Predictions of a model fitted to DFT for materials that may not exist (not first-principles results).

ML-r²SCAN+rVV10 with HSE06 band edges gives Fm-3m Ir(110) on P63/mmc MnTe(10-10) (remark: this method failed a lab check) a Φ$_{Bn}$ of 1.07 eV. ML-r²SCAN+rVV10 with HSE06 band edges gives Fm-3m Pt(111) on Pnma Cd2GeAs4(001) (remark: this method failed a lab check) a Φ$_{Bn}$ of 0.61 eV. ML-r²SCAN+rVV10 with HSE06 band edges gives Fd-3m ZrMo2(110) on F-43m BAs(110) (remark: this method failed a lab check) a Φ$_{Bn}$ of 1.18 eV. ML-r²SCAN+rVV10 with HSE06 band edges predicts that a hexagonal TaSi$_{2}$(10-10)/orthorhombic AlGaN$_{2}$(100) [wurtzite (11-20)] stack (remark: this method failed a lab check) has a Φ$_{Bn}$ of 1.67 eV. ML-r²SCAN+rVV10 with HSE06 band edges gives Fm-3m Al(110) on P4/mbm KAlF4(001) (remark: this method failed a lab check) a Φ$_{Bn}$ of 4.88 eV. ML-r²SCAN+rVV10 with HSE06 band edges predicts that Fd-3m SrPd2(100) on Fm-3m RbCl(100), fit 2 (remark: this method failed a lab check) has a Φ$_{Bn}$ of 1.09 eV. ML-r²SCAN+rVV10 with HSE06 band edges predicts that a B2 VTc(111)/α-ThSiO$_{4}$(110) stack, fit 3 (remark: this method failed a lab check) has a Φ$_{Bn}$ of 2.07 eV. ML-r²SCAN+rVV10 with HSE06 band edges gives P4/mmm CuAu(001) on C2/c MgGeO3(110), fit 2 (remark: this method failed a lab check) a Φ$_{Bn}$ of 0.48 eV. ML-r²SCAN+rVV10 with HSE06 band edges gives a rhombohedral Bi(0001)/monoclinic SrSiO$_{3}$(100) stack, fit 3 (remark: this method failed a lab check) a Φ$_{Bn}$ of 2.94 eV. ML-r²SCAN+rVV10 with HSE06 band edges gives a γ′-Cu$_{3}$Al(100)/rhombohedral LaCuO$_{2}$(01-12) stack (remark: this method failed a lab check) a Φ$_{Bn}$ of 1.52 eV. ML-r²SCAN+rVV10 with HSE06 band edges gives an orthorhombic PtGe$_{2}$(110)/cubic HfO$_{2}$(111) stack (remark: this method failed a lab check) a Φ$_{Bn}$ of 1.70 eV. ML-r²SCAN+rVV10 with HSE06 band edges predicts that P63/mmc Er(10-11) on Fm-3m MgSe(100) (remark: this method failed a lab check; 4f levels left out) has a Φ$_{Bn}$ of -0.08 eV. ML-r²SCAN+rVV10 with HSE06 band edges predicts that a hexagonal LaZn$_{5}$(10-10)/cubic RuSi(110) stack (remark: this method failed a lab check) has a Φ$_{Bn}$ of 0.39 eV. ML-r²SCAN+rVV10 with HSE06 band edges gives a cubic TbHg(100)/rhombohedral Sb$_{2}$Te$_{3}$(0001) stack (remark: this method failed a lab check; 4f levels left out) a Φ$_{Bn}$ of -0.18 eV. ML-r²SCAN+rVV10 with HSE06 band edges predicts that a hexagonal Zn(0001)/α-Li$_{3}$N(10-10) stack (remark: this method failed a lab check) has a Φ$_{Bn}$ of 0.54 eV. ML-r²SCAN+rVV10 with HSE06 band edges gives a hexagonal Hf(0001)/orthorhombic KCuO$_{2}$(010) stack (remark: this method failed a lab check) a Φ$_{Bn}$ of 1.44 eV. ML-r²SCAN+rVV10 with HSE06 band edges predicts that a tetragonal Nb$_{3}$B$_{2}$(110)/monoclinic Lu$_{2}$SiO$_{5}$(20-1) stack (remark: this method failed a lab check) has a Φ$_{Bn}$ of 1.83 eV. ML-r²SCAN+rVV10 with HSE06 band edges gives P-3m1 Ta2C(0001) on Fm-3m Li3Sb(100) (remark: this method failed a lab check) a Φ$_{Bn}$ of 0.17 eV. ML-r²SCAN+rVV10 with HSE06 band edges gives Pnma Ir3Si4(100) on C2/c Ta2O5(100) (remark: this method failed a lab check) a Φ$_{Bn}$ of 0.41 eV. ML-r²SCAN+rVV10 with HSE06 band edges gives a cubic YIr$_{2}$(110)/orthorhombic SnS(100) stack (remark: this method failed a lab check) a Φ$_{Bn}$ of 0.38 eV. ML-r²SCAN+rVV10 with HSE06 band edges gives a hexagonal Hf(10-11)/orthorhombic CsO(011) stack (remark: this method failed a lab check) a Φ$_{Bn}$ of 2.51 eV. ML-r²SCAN+rVV10 with HSE06 band edges predicts that a tetragonal MoO$_{2}$(100)/hexagonal GaN(0001)A stack, fit 3 (remark: this method failed a lab check) has a Φ$_{Bn}$ of 0.99 eV. ML-r²SCAN+rVV10 with HSE06 band edges gives a tetragonal ZrSiSe(001)/monoclinic Nb$_{2}$O$_{5}$(100) stack (remark: this method failed a lab check) a Φ$_{Bn}$ of 0.37 eV. ML-r²SCAN+rVV10 with HSE06 band edges predicts that a fcc Au(111)/spinel ZnCr$_{2}$O$_{4}$(100) stack (remark: this method failed a lab check) has a Φ$_{Bn}$ of 1.86 eV.